Estimates, from a fitted model

compound | ML-estimated thermal conductivity κ [W/(m K)]
As0.81Sb0.19, 2.0
zinc silicide Zn2Si, 9
scandium iron antimonide ScFeSb, 6.6
tantalum nickel ruthenium sulfide Ta6Ni3Ru2S22, 5.6
Ca3Hf2Se7, 1.2
vanadium iron sulfide VFe2S4 (space group C2/m, No. 12), 2.4
lithium silver iodide Li0.1Ag0.9I, 0.23
NdNiSb, 6.1
indium cobalt oxide InCoO, 7.6
Mg2Ge0.7Si0.3 (space group Fm-3m, No. 225), 3.8
zirconium zinc molybdenum oxide Zr4Zn3Mo2O17, 2.2
Ba3Si3HgO10, 1.7
lithium yttrium gallium fluoride Li2YGaF8, 3.0
SiPdS3, 8
CuIn2Zr intermetallic, 34
barium zirconium platinum sulfide Ba3Zr0.4Pt1.6S7 (space group P4_2/mnm, No. 136), 1.1
BPdRh, 22
HfZn intermetallic, 27
ScPPd, 5.4
vanadium selenide V3Se, 11
silver gold bromide Ag0.98Au0.02Br, 0.79
zirconium titanium oxide Zr0.84Ti0.16O2, 3.1
LiSBi, 5.1
V0.15Mo0.85O2, 7.2
Ag2HgCl4 (space group I-4), 0.33
titanium rhodium antimonide TiRhSb, 14
Ba5In6Fe4S18, 1.1
Cu3NbS3.79Se0.21, 3.5
Li3Zr2Pr, 12
calcium hafnium nitride Ca4HfN4, 3.6
H2S2O3, 1.9
CuPS2, 2.0